Surrogate-model predictions

When the Sn_Hf-V_Hf pair in ferroelectric orthorhombic HfO2 is calculated with ML-estimated HSE06 (remark: shallow levels aren't counted), the ε(-1/-2) above the valence band maximum is 1.84 eV.